Q: What does ML-r2SCAN+rVV10 give for Y2CuSb4 [P-4m2]?
A: The interband imaginary permittivity ε″ at 0.75 eV is 27.5.

Q: What does ML-r2SCAN give for Zn2Cu2NiPd2Pt [P4/mbm]?
A: The interband imaginary permittivity ε″ at 0.75 eV is 37.3.

Q: What does ML-r2SCAN give for Ta4Se2CN [Imm2]?
A: The interband imaginary permittivity ε″ at 0.75 eV is 22.2.

Q: What does ML-r2SCAN give for Hf2AgN [R3m]?
A: The interband imaginary permittivity ε″ at 0.75 eV is 38.8.